According to ML-r²SCAN, a Nb3Zr electrode on a-Al2O3, with 2 O/nm² at the interface (remark: a learned potential made the glass) has an ideal work of separation with unrelaxed surfaces of 2.9 J m⁻².

According to ML-r²SCAN, a largely disordered RhY electrode on a-HfO2, with 2 O/nm² at the interface (remark: a learned potential made the glass) has an ideal work of separation with unrelaxed surfaces of 4.0 J m⁻².

At the ML-r²SCAN level, a crystalline Mo electrode on a-HfSiO4, with 4.5 O/nm² at the interface (remark: a learned potential made the glass) shows an ideal work of separation with unrelaxed surfaces of 1.3 J m⁻².

According to ML-r²SCAN, a largely disordered La electrode on a-ZrO2 (remark: a learned potential made the glass) has an ideal work of separation with unrelaxed surfaces of 4.2 J m⁻².

At the ML-r²SCAN level, a largely disordered LuTi electrode on a-Al2O3 (remark: a learned potential made the glass) shows an ideal work of separation with unrelaxed surfaces of 4.7 J m⁻².

At the ML-r²SCAN level, an AuPt electrode on a-ZrO2, with 4.5 O/nm² at the interface (remark: a learned potential made the glass) shows an ideal work of separation with unrelaxed surfaces of 2.4 J m⁻².

According to ML-r²SCAN, CoBi on amorphous Al2O3 (remark: a learned potential made the glass) has an ideal work of separation with unrelaxed surfaces of 0.1 J m⁻².

According to ML-r²SCAN, a BaHf electrode on a-HfSiO4, with 4.5 O/nm² at the interface (remark: a learned potential made the glass) has an ideal work of separation with unrelaxed surfaces of 2.3 J m⁻².

According to ML-r²SCAN, crystalline Ti3TaC4 on amorphous HfSiO4 (remark: a learned potential made the glass) has an ideal work of separation with unrelaxed surfaces of 1.0 J m⁻².

According to ML-r²SCAN, crystalline Ru3Mo on amorphous HfO2 (remark: a learned potential made the glass) has an ideal work of separation with unrelaxed surfaces of 2.0 J m⁻².

At the ML-r²SCAN level, a BeRe electrode on a-ZrO2 (remark: a learned potential made the glass) shows an ideal work of separation with unrelaxed surfaces of 3.3 J m⁻².

At the ML-r²SCAN level, a Cu electrode on a-HfSiO4 (remark: a learned potential made the glass) shows an ideal work of separation with unrelaxed surfaces of 0.7 J m⁻².

At the ML-r²SCAN level, an Au3W electrode on a-HfSiO4 (remark: a learned potential made the glass) shows an ideal work of separation with unrelaxed surfaces of 0.4 J m⁻².

At the ML-r²SCAN level, an YRu electrode on a-HfSiO4 (remark: a learned potential made the glass) shows an ideal work of separation with unrelaxed surfaces of 2.2 J m⁻².

According to ML-r²SCAN, a Pd3Zn electrode on a-HfO2, with 4.5 O/nm² at the interface (remark: a learned potential made the glass) has an ideal work of separation with unrelaxed surfaces of 2.6 J m⁻².

According to ML-r²SCAN, AgAl on amorphous Al2O3 with 7 O/nm² between them (remark: a learned potential made the glass) has an ideal work of separation with unrelaxed surfaces of 3.6 J m⁻².

At the ML-r²SCAN level, an IrV electrode on a-HfO2, with 4.5 O/nm² at the interface (remark: a learned potential made the glass) shows an ideal work of separation with unrelaxed surfaces of 3.5 J m⁻².

According to ML-r²SCAN, largely disordered AgRe on amorphous SiO2 (remark: a learned potential made the glass) has an ideal work of separation with unrelaxed surfaces of 0.4 J m⁻².

According to ML-r²SCAN, a crystalline Nb3Ta electrode on a-HfO2, with 7 O/nm² at the interface (remark: a learned potential made the glass) has an ideal work of separation with unrelaxed surfaces of 2.7 J m⁻².

At the ML-r²SCAN level, largely disordered AlW on amorphous ZrO2 (remark: a learned potential made the glass) shows an ideal work of separation with unrelaxed surfaces of 3.0 J m⁻².

According to ML-r²SCAN, InZn on amorphous ZrO2 (remark: a learned potential made the glass) has an ideal work of separation with unrelaxed surfaces of 0.6 J m⁻².

According to ML-r²SCAN, a crystalline Zr3HfN4 electrode on a-HfO2, with 4.5 O/nm² at the interface (remark: a learned potential made the glass) has an ideal work of separation with unrelaxed surfaces of 4.9 J m⁻².

At the ML-r²SCAN level, a crystalline Sc3MnC4 electrode on a-ZrO2, with 2 O/nm² at the interface (remark: a learned potential made the glass) shows an ideal work of separation with unrelaxed surfaces of 4.3 J m⁻².

At the ML-r²SCAN level, a VLa electrode on a-Al2O3, with 2 O/nm² at the interface (remark: a learned potential made the glass) shows an ideal work of separation with unrelaxed surfaces of 3.0 J m⁻².

At the ML-r²SCAN level, a HfMg electrode on a-ZrO2 (remark: a learned potential made the glass) shows an ideal work of separation with unrelaxed surfaces of 2.7 J m⁻².

According to ML-r²SCAN, PtSc on amorphous HfO2 (remark: a learned potential made the glass) has an ideal work of separation with unrelaxed surfaces of 3.1 J m⁻².

At the ML-r²SCAN level, an Al3Sn electrode on a-HfO2 (remark: a learned potential made the glass) shows an ideal work of separation with unrelaxed surfaces of 1.8 J m⁻².

At the ML-r²SCAN level, a crystalline OsPd electrode on a-ZrO2, with 4.5 O/nm² at the interface (remark: a learned potential made the glass) shows an ideal work of separation with unrelaxed surfaces of 2.1 J m⁻².

At the ML-r²SCAN level, a crystalline Mo3Tc electrode on a-ZrO2, with 2 O/nm² at the interface (remark: a learned potential made the glass) shows an ideal work of separation with unrelaxed surfaces of 2.9 J m⁻².

According to ML-r²SCAN, a Zr3Nb electrode on a-HfO2 (remark: a learned potential made the glass) has an ideal work of separation with unrelaxed surfaces of 3.7 J m⁻².

At the ML-r²SCAN level, a crystalline HfWN2 electrode on a-ZrO2, with 7 O/nm² at the interface (remark: a learned potential made the glass) shows an ideal work of separation with unrelaxed surfaces of 4.6 J m⁻².

According to ML-r²SCAN, a largely disordered Ni3Sr electrode on a-SiO2 (remark: a learned potential made the glass) has an ideal work of separation with unrelaxed surfaces of 2.3 J m⁻².